Machine-learning estimates for real and hypothetical materials:

[ML-r²SCAN] BaMoS4 (C2/m): electronic permittivity = 5.51
[ML-r²SCAN with HSE06's shift] amorphous Hf76Ta17Mo7 oxide (remark: a learned potential made the glass; this method failed a lab check): predicted Tauc gap = 4.29 eV
[ML-r²SCAN] Ca3Rh8Yb (R3m), interchange of one Yb atom and one Ca atom, charge: 0: energy to exchange two nearby atoms = -0.13 eV
[ML-r²SCAN+rVV10] amorphous HfTeOx (Hf:Te = 77:23) (remark: a learned potential made the glass): formation energy = -3.11 eV/atom
[ML-r²SCAN] Au3F26Sn2Y3Zn2 (P2_1/c): shear modulus = 21.9 GPa
[ML-r²SCAN] Ni3CuGe2 (P1): plasma frequency = 3.56 eV
[ML-r²SCAN+U] Ca6Br2Cl4O3 (C2/c): bulk modulus = 39.5 GPa
[ML-r²SCAN on a learned potential's paths] YTi2Co4 (I4/mmm), Co migration by the interstitial mechanism, path: the easiest: migration barrier = 0.58 eV
[ML-r²SCAN+D3] amorphous Si14Sb24Se62 (remark: a learned potential made the glass): formation energy = -0.27 eV/atom
[ML-r²SCAN+U+rVV10] Fe3TeI4 (P213): hole mass = 7.0 m_e
[ML-r²SCAN+rVV10] Na2Te(110) grown on LiOH(001) (remark: this method failed a lab check): work of separation = 0.24 J/m²
[ML-r²SCAN] B2Ga4O9 (R3m): electronic permittivity by r2SCAN = 3.19